Machine-learning estimates, not calculations

At the estimated r2SCAN+rVV10 level, the W<sub>2</sub>C(101)/MgCl<sub>2</sub>(0001) interface (remark: this method failed a lab check: work of separation) shows a work per unit area to separate the interface into two free surfaces of 0.4 J/m2.

According to estimated r2SCAN+rVV10, the MgPd(110)/NiS(11-20) interface has a work per unit area to separate the interface into two free surfaces of 1.8 J/m2.

According to estimated r2SCAN+rVV10, the cubic CdS(111)A/wurtzite CuI(10-10) interface has a work per unit area to separate the interface into two free surfaces of 0.6 J/m2.

At the estimated r2SCAN+rVV10 level, the Mo<sub>3</sub>B<sub>2</sub>(110)/ThOTe(001) interface (remark: this method failed a lab check: work of separation) shows a work per unit area to separate the interface into two free surfaces of 1.4 J/m2.

At the estimated r2SCAN+rVV10 level, the V<sub>2</sub>B<sub>3</sub>(111)/TiAlN<sub>2</sub>(001) [rock salt (100)] interface shows a work per unit area to separate the interface into two free surfaces of 3.2 J/m2.

At the estimated r2SCAN+rVV10 level, the PtAl(110)/Sr<sub>2</sub>Nb<sub>5</sub>O<sub>9</sub>(001) interface shows a work per unit area to separate the interface into two free surfaces of 2 J/m2.

According to estimated r2SCAN+rVV10, the TiN(100)/SrGa<sub>4</sub>O<sub>7</sub>(100) interface (remark: this method failed a lab check: work of separation) has a work per unit area to separate the interface into two free surfaces of 2.1 J/m2.

At the estimated r2SCAN+rVV10 level, the ZrSiS(001)/CsH(110) interface (remark: this method failed a lab check: work of separation) shows a work per unit area to separate the interface into two free surfaces of 0.3 J/m2.

At the estimated r2SCAN+rVV10 level, the Ta<sub>2</sub>N(10-10)/Au(111) interface shows a work per unit area to separate the interface into two free surfaces of 3.1 J/m2.

At the estimated r2SCAN+rVV10 level, the Nd(0001)/CrBr<sub>3</sub>(0001) interface (remark: this method failed a lab check: work of separation) shows a work per unit area to separate the interface into two free surfaces of 1.1 J/m2.

According to estimated r2SCAN+rVV10, the TiO(001)/TaSi<sub>2</sub>(0001) interface has a work per unit area to separate the interface into two free surfaces of 2.9 J/m2.

At the estimated r2SCAN+rVV10 level, the Zr(10-10)/TaP(101) interface shows a work per unit area to separate the interface into two free surfaces of 4.3 J/m2.